Estimates, from a fitted model

the cerium cobalt phosphide CeCo₄P₁₂ / ML-estimated high-frequency dielectric constant / 23

The ML-estimated high-frequency dielectric constant characteristic of the rubidium thallium bromide RbTl₂Br₃ is 3.33.